Estimated by a model fitted to DFT

We ran surrogate r²SCAN+rVV10 on a film of CaCu5-type ThIr5 (11-21) on tetragonal Mo5Si3 (110) and found that its ideal work of separation (W_sep) is 4.72 J/m². When P6/mmm SrPd5(0001) on Fm-3m Th(111) is calculated with surrogate r²SCAN+rVV10, the ideal work of separation (W_sep) is 4.31 J/m². We ran surrogate r²SCAN+rVV10 on a film of cubic RuAl (110) on cubic NaF (100) (remark: this method failed a lab check: work of separation) and found that its ideal work of separation (W_sep) is 0.37 J/m². We ran surrogate r²SCAN+rVV10 on a film of orthorhombic BaCeO3 (001) on cubic ScNiSb (110) and found that its ideal work of separation (W_sep) is 1.89 J/m². We ran surrogate r²SCAN+rVV10 on Fddd RuGa2(001) on I4/mmm Sr4As2O(101) and found that its ideal work of separation (W_sep) is 1.45 J/m². When a film of orthorhombic Fe3Al2Si4 (021) on rhombohedral PtTe (0001) is calculated with surrogate r²SCAN+rVV10, the ideal work of separation (W_sep) is 1.34 J/m². When a film of Cu3Au-type HfIr3 (100) on cubic TaIr3 (111) is calculated with surrogate r²SCAN+rVV10, the ideal work of separation (W_sep) is 5.6 J/m². We ran surrogate r²SCAN+rVV10 on a film of β-TeO3 (0001) on orthorhombic BaBr2 (001) and found that its ideal work of separation (W_sep) is 1.18 J/m². When Pb (001) on a SrVO3 (110) substrate is calculated with surrogate r²SCAN+rVV10 (remark: this method has passed no lab check, and failed one on pairs that react), the separation work is 0.46 J/m². When P63/mmc Ti2AlN(0001) on R-3c Ga2O3(0001) is calculated with surrogate r²SCAN+rVV10 (remark: this method failed a lab check: work of separation), the ideal work of separation (W_sep) is 3.36 J/m². We ran surrogate r²SCAN+rVV10 on Ca (111) on a Nb2O5 (100) substrate (remark: this method failed a lab check: a work of adhesion's change between two substrates) and found that its separation work is 2.28 J/m². When a film of hexagonal VB2 (10-12) on hexagonal Nb3Se4 (10-10) is calculated with surrogate r²SCAN+rVV10, the ideal work of separation (W_sep) is 2.12 J/m². We ran surrogate r²SCAN+rVV10 on a film of cubic HoTe (100) on orthorhombic YSi (001) and found that its ideal work of separation (W_sep) is 1.15 J/m². We ran surrogate r²SCAN+rVV10 on P4/mmm MnIr(110) on Fm-3m Na2O(110) (remark: this method failed a lab check: work of separation) and found that its ideal work of separation (W_sep) is 1.99 J/m². We ran surrogate r²SCAN+rVV10 on a film of orthorhombic V2B3 (010) on stannite-type Cu2CdGeTe4 (001) (remark: this method failed a lab check: work of separation) and found that its ideal work of separation (W_sep) is 2.13 J/m². When P4/mcc NbTe4(111) on P6422 TaSi2(0001) is calculated with surrogate r²SCAN+rVV10, the ideal work of separation (W_sep) is 1.69 J/m².